Estimates, from a fitted model

ML-estimated linear thermal expansion coefficient [ppm/K]:
Sr$_{0.99}$Ba$_{0.01}$Al$_{2}$Si$_{2}$O$_{8}$ | 6.1
Ge3Nd4O12 | 8.6
CsZr2BiO6 | 6.8
EuBr$_{3}$ | 23.7
Al$_{6}$SrSe$_{10}$ | 10.9
MoFe$_{2}$Al | 10.0
Bi$_{0.85}$As$_{0.15}$ | 13.2
Cu$_{0.7}$Ca$_{0.3}$F$_{2}$ | 12.9
SnAlRbO$_{4}$ | 10.0
TaScNd$_{2}$O$_{7}$ | 8.4
GePt$_{2}$Se$_{6}$ | 12.3
TeRu2WO9 | 9.4
AsSeI$_{2}$ | 34.1
KTmPd6O8 | 10.0
Pb$_{1.08}$Cu$_{0.92}$ (Pm$\bar{3}$m, no. 221) | 24.1
EuTb2O4 | 9.5
Al$_{3}$Ca$_{3}$Li$_{3}$Ba$_{2}$F$_{22}$ | 18.2
Ga$_{0.02}$Fe$_{0.003}$HAl$_{0.982}$O$_{2}$ (Pnma, no. 62) | 8.8
Sr3Fe4CoO10 | 9.5
CuMnO$_{3}$ | 9.0
Sr$_{3}$Mn$_{0.8}$Ru$_{1.2}$O$_{7}$ (Cmc2$_{1}$, no. 36) | 10.9
HfN$_{0.08}$O$_{0.92}$ | 7.4
Ho$_{4}$Si$_{2}$Se$_{3}$O$_{7}$ | 9.8
AlLiS$_{2}$ | 9.0